Within ML-HSE06 + spin-orbit coupling, the InAs/Al0.375Ga0.625Sb heterojunction, pseudomorphic on GaSb(110) (remark: this method failed a lab check) is found to have an electron barrier from the first layer into the second of 1.27 eV.

Within ML-HSE06 + spin-orbit coupling, the In0.125Al0.875P/GaAs0.8125Sb0.1875 heterojunction, pseudomorphic on GaAs(110) (remark: this method failed a lab check) is found to have an electron barrier from the first layer into the second of 0.13 eV.

the InP/Hg0.125Cd0.875S heterojunction, pseudomorphic on AlP0.5625Sb0.4375(001) was studied in ML-HSE06 + spin-orbit coupling (remark: this method failed a lab check), where its electron barrier from the first layer into the second equals -0.42 eV.

the InP/ZnSe0.0625Te0.9375 heterojunction, pseudomorphic on In0.5625Al0.4375As(110) was studied in ML-HSE06 + spin-orbit coupling (remark: this method failed a lab check), where its electron barrier from the first layer into the second equals 1.05 eV.